Estimates for ideal, clean interfaces

Crystal, Method, Remark, Result
nickel(001)–divanadium carbide (111) (ζ-Fe2N type) interface, ML-estimated r²SCAN+rVV10, "this method has passed no lab check, and failed one on pairs that react", ideal work of separation (W_sep) 4.14 J/m²
Pm-3m Ba3SnO(110) on R-3m AgScO2(0001), ML-estimated r²SCAN+rVV10, this method failed a lab check: work of separation, separation work 2.4 J/m²